a-Si$_{0.74}$Al$_{0.18}$Sc$_{0.08}$O$_{1.14}$N$_{0.49}$ by ML-r2SCAN (remark: a learned potential made the glass) -> formation energy -2.36 eV per atom
a-SiO$_{2}$-La$_{2}$O$_{3}$-MgO (molar ratio 91.6:5.3:3.2) by ML-r2SCAN (remark: a learned potential made the glass) -> formation energy -2.99 eV per atom
a-La$_{2}$O$_{3}$-Sc$_{2}$O$_{3}$-Al$_{2}$O$_{3}$ (molar ratio 39:37:24) by ML-r2SCAN (remark: a learned potential made the glass) -> formation energy -3.47 eV per atom
a-Y$_{2}$O$_{3}$-SiO$_{2}$-Ta$_{2}$O$_{5}$ (molar ratio 38.5:46.2:15.4) by ML-r2SCAN (remark: a learned potential made the glass) -> formation energy -3.37 eV per atom
a-Se$_{66}$Ge$_{22}$As$_{12}$ by ML-r2SCAN+D3 (remark: a learned potential made the glass) -> formation energy -0.13 eV per atom
amorphous Ge42As7Se51 by ML-r2SCAN+D3 (remark: a learned potential made the glass) -> formation energy -0.12 eV per atom
a-Si$_{0.58}$Y$_{0.42}$O$_{0.9}$N$_{0.6}$ by ML-r2SCAN (remark: a learned potential made the glass) -> formation energy -2.51 eV per atom
amorphous As48Mg26Al26 oxide by ML-r2SCAN (remark: a learned potential made the glass) -> formation energy -2.49 eV per atom
a-Al$_{0.67}$Si$_{0.33}$O$_{0.85}$N$_{0.54}$ by ML-r2SCAN (remark: a learned potential made the glass) -> formation energy -2.26 eV per atom
a-S$_{83}$Ga$_{10}$Si$_{7}$ by ML-r2SCAN+D3 (remark: a learned potential made the glass) -> formation energy -0.22 eV per atom
a-Te$_{68}$Ge$_{21}$Ga$_{11}$ by ML-r2SCAN+D3 (remark: a learned potential made the glass) -> formation energy -0.03 eV per atom
amorphous Si61Al32Sc7 oxide by ML-r2SCAN (remark: a learned potential made the glass) -> formation energy -3.01 eV per atom
amorphous As21Ge14Ga10Te51Se4 by ML-r2SCAN+D3 (remark: a learned potential made the glass) -> formation energy -0.02 eV per atom
a-Se$_{43}$Bi$_{27}$La$_{18}$Ge$_{12}$ by ML-r2SCAN+D3 (remark: a learned potential made the glass) -> formation energy -0.76 eV per atom
amorphous As43Ge11S46 by ML-r2SCAN+D3 (remark: a learned potential made the glass) -> formation energy -0.08 eV per atom
a-MgO-SiO$_{2}$-Ta$_{2}$O$_{5}$ (molar ratio 44.9:42.7:12.4) by ML-r2SCAN (remark: a learned potential made the glass) -> formation energy -2.94 eV per atom